formula & space group & theory & remark & result \\
\hline
a-Mg$_{0.52}$Al$_{0.45}$Ti$_{0.03}$O$_{0.628}$N$_{0.418}$ & - & an ML model of a learned potential & - & mass density ρ$_m$ 2.94 g/cm³ \\
a-Hf$_{0.54}$Si$_{0.18}$Nb$_{0.17}$Sr$_{0.11}$O$_{1.436}$N$_{0.359}$ & - & ML-r²SCAN+rVV10 & a learned potential made the glass & material density 7.00 g/cm³ \\
bilayer TiSe2 & - & ML-r²SCAN+rVV10 & this method failed a lab check & energy per unit area required to separate the layers 0.329 J m⁻² \\
HfGeAs4O14 & P422 & ML-r²SCAN & - & shear modulus μ 53 GPa \\